Estimated by a model fitted to DFT

Formula	Case	Method	Complex binding energy for (Lu_Hf–Oᵢ)³⁻ formed from Lu_Hf⁻ + Oᵢ²⁻ (energy released on pairing) [eV]
m-HfO₂	lutetium-on-hafnium substitution complexed with the oxygen self-interstitial (Lu_Hf–Oᵢ)	ML-estimated HSE06 hybrid DFT	-0.13